ML-r²SCAN predicts that the (10-10) surface of Hf3Ta2CrSb6 in P63/mmc has a workfunction of 4.43 eV.
ML-r2SCAN+rVV10 gives Bi$_2$In$_4$S$_9$ (001) with a BeSe (110) overlayer (remark: this method failed a lab check) an ideal work of separation (W$_{sep}$) of 0.59 J/m².
ML-r²SCAN gives vanadium in aluminum at 900 K a Gibbs energy of GB segregation of -0.21 eV.
ML-r2SCAN+rVV10 gives NaBi3O5 in C2/m a predicted E$_{gap}$ of 2.27 eV.
ML-r²SCAN predicts that a dilute Cu dopant in bcc Ga in No. 229 has a solution energy relative to the elemental solute of 0.14 eV.
ML-r2SCAN+rVV10 predicts that CaBaSbAsO$_5$ in No. 14 has a B$_0$ of 46.3 GPa.
ML-r²SCAN gives the (001) In$_2$Zn$_2$Sc$_6$Lu$_2$Ba$_2$O$_3$ surface in No. 139 a workfunction of 1.72 eV.
ML-r2SCAN+U predicts that the (001) surface plane of rubidium nickel oxide (Rb$_5$NiO$_4$) in No. 61 (from the bulk band edges) has an ionization energy of 2.00 eV.